Neural-network predictions for materials that may not exist (not first-principles results)

| Crystal | Symmetry | System | Method | Ionisation energy [eV] |
|---|---|---|---|---|
| CaHg2MgS4 | I-42m | (0 0 1) slab | ML-r²SCAN | 6.38 |